Estimates, from a fitted model

Columns: ML-estimated direct gap [electron volts]; ML-estimated characteristic Debye temperature [kelvin]
Lu2NiTe4: 0.50 180
CoBW2S8: 1.3 260
BaMgAgSe3: 2.1 210
AgIn0.99Sn0.01O2: 3.0 290
Cu0.36Ag0.64In5S8: 1.8 250
Mg3Te4: 1.3 190
Ca2Ge4N3: 2.0 430
ZnCuS2: 1.5 310
Nd2Ag4GeI12: 2.0 120
Al0.1Si0.9: 1.3 550
Cu0.92Ag0.08In5S8: 1.6 260
CoSi3As0.01P2.99: 1.6 620
PdMg6O10: 3.5 660